Values estimated by a neural network for real and hypothetical materials (not first-principles results):

melt-quenched amorphous Si0.45Y0.4Ta0.15O1.295N0.387
functional: an ML model of a learned potential
density: 4.71 g/cm³

Mg3Sc3CrO9 (P1), (111) surface
functional: ML-r2SCAN+rVV10
ionization potential: 4.59 eV

Sn(100) on Y2O3(110) (bixbyite structure)
functional: ML-r2SCAN+rVV10 with HSE06 band edges
electron barrier: 2.09 eV

MoNi3 contact to c-BN(110)
functional: ML-r2SCAN
interface energy: 3.96 J/m²

Ca3Al2ZnSi2Au (P1)
functional: ML-r2SCAN
plasma frequency: 2.90 eV

BaCoSi (P4/nmm), neutral Si vacancy, Si-rich
functional: ML-r2SCAN
formation energy: 3.26 eV

Co(0001)/CaWO4(001) (scheelite structure) stack
functional: ML-r2SCAN+rVV10 with HSE06 band edges
electron barrier: 1.36 eV

GdNi2Ge (Fm-3m)
functional: ML-PBEsol
resistivity at 300 K: 80 μΩ cm